1. LuScTa2O8 (P2), Sc vacancy: ML-DD-RSH-CAM (remark: further charges may be stable) ε(−/0) − Ev 2.48 eV
2. In4TeS2 (P-1), C substituting for S (CS): ML-HSE06 (remark: further charges may be stable) ε(−/0) − Ev 0.12 eV
3. Al3GaO6 (P-1), Sc substituting for Ga (ScGa): ML-r²SCAN with HSE06 band edges (remark: further charges may be stable) ε(−/0) − Ev 5.98 eV
4. AlZn2CuSe4 (I-42m), N substituting for Se (NSe): ML-r²SCAN with HSE06 band edges (remark: further charges may be stable) ε(−/0) − Ev 0.41 eV
5. In2CaO4 (P2_1/c), Eu substituting for In (EuIn): ML-r²SCAN with HSE06 band edges (remark: further charges may be stable) ε(−/0) − Ev 3.23 eV
6. AgHg2AlSe4 (I-42m), F on Se's site: ML-r²SCAN with HSE06 band edges (remark: further charges may be stable) ε(−/0) − Ev 0.96 eV
7. SnMgAs2 (I-42d), Rh substituting for As (RhAs): ML-HSE06 (remark: further charges may be stable) ε(−/0) − Ev 0.87 eV
8. CsAs2Se3 (Pnma), N substituting for Se (NSe): ML-r²SCAN+rVV10 with HSE06 band edges (remark: further charges may be stable) ε(−/0) − Ev 0.63 eV
9. Pt3As2Se9 (P31m), O substituting for As (OAs): ML-r²SCAN+rVV10 with HSE06 band edges (remark: further charges may be stable) ε(−/0) − Ev 0.50 eV
10. NaHf2(AsO4)3 (R-3c), Si on As's site: ML-HSE06 (remark: further charges may be stable) ε(−/0) − Ev 1.06 eV
11. SrMoO4 (I41/a), interstitial H: ML-DD-RSH-CAM (remark: further charges may be stable) ε(−/0) − Ev 6.06 eV
12. YAsSe3O (P-1), N substituting for O (NO): ML-r²SCAN+rVV10 with HSE06 band edges (remark: further charges may be stable) ε(−/0) − Ev 0.65 eV
13. La2GaN3 (C2/c), Ga on N's site: ML-HSE06 (remark: further charges may be stable) ε(−/0) − Ev 1.85 eV
14. Ag4Y4Sr2TeS9 (P2_1/c), As substituting for S (AsS): ML-HSE06 (remark: further charges may be stable) ε(−/0) − Ev 0.17 eV
15. RhSbP (P2_1/c), Ge substituting for P (GeP): ML-r²SCAN with HSE06 band edges (remark: further charges may be stable) ε(−/0) − Ev 0.00 eV
16. Bi4Sb3AsIr8Se8 (P2_1), Se vacancy (VSe): ML-DD-RSH-CAM (remark: further charges may be stable) ε(−/0) − Ev 0.76 eV
17. Sr2O(PbN2) (R-3m), interstitial N: ML-HSE06 (remark: further charges may be stable) ε(−/0) − Ev 1.48 eV
18. Si2SeS3 (Cm), Se vacancy (VSe): ML-r²SCAN+rVV10 with HSE06 band edges (remark: further charges may be stable) ε(−/0) − Ev 3.29 eV
19. CaOHCl (P6_3mc), Ca antisite on the Cl site (CaCl): ML-DD-RSH-CAM (remark: further charges may be stable) ε(−/0) − Ev 7.07 eV
20. KIO4 (I4_1/a), interstitial H atom (H_i): ML-r²SCAN with HSE06 band edges (remark: further charges may be stable) ε(−/0) − Ev 2.91 eV
21. CdAg2SiTe4 (I-42m), vanadium substituting for Cd: ML-HSE06 (remark: further charges may be stable) ε(−/0) − Ev 1.33 eV
22. Mg3HgSe4 (Pmn21), Co on Mg's site: ML-r²SCAN+rVV10 with HSE06 band edges (remark: further charges may be stable) ε(−/0) − Ev 2.63 eV
23. TiZnO3 (Pbca), O interstitial (O_i): ML-r²SCAN with HSE06 band edges (remark: further charges may be stable) ε(−/0) − Ev 2.45 eV
24. GaMg3N3 (P6_3/mmc), Li substituting for Mg (LiMg): ML-r²SCAN with HSE06 band edges (remark: further charges may be stable) ε(−/0) − Ev 0.94 eV
25. Ga2GeSe (I-42d), Ge antisite on the Ga site (GeGa): ML-HSE06 (remark: further charges may be stable) ε(−/0) − Ev 1.27 eV
26. Bi2SrTe4 (R-3m), N substituting for Te (NTe): ML-HSE06 (remark: further charges may be stable) ε(−/0) − Ev 0.02 eV
27. Al2Ag2Se3S (C2), Co substituting for Al (CoAl): ML-DD-RSH-CAM (remark: further charges may be stable) ε(−/0) − Ev 0.63 eV
28. ZnCu2GeSe2S2 (Pmn2_1), Ni substituting for Zn (NiZn): ML-DD-RSH-CAM (remark: further charges may be stable) ε(−/0) − Ev 1.67 eV
29. InCaF5 (C2/c), Ca antisite on the In site (CaIn): ML-r²SCAN with HSE06 band edges (remark: further charges may be stable) ε(−/0) − Ev 2.99 eV
30. AcCl3 (P6_3/m), Zr substituting for Ac (ZrAc): ML-HSE06 (remark: further charges may be stable) ε(−/0) − Ev 5.08 eV
31. Cd2SiGeAs4 (P21), Co on Cd's site: ML-DD-RSH-CAM (remark: further charges may be stable) ε(−/0) − Ev 0.95 eV
32. VLi2F6 (P4_2/mnm), interstitial H atom (H_i): ML-HSE06 (remark: further charges may be stable) ε(−/0) − Ev 3.48 eV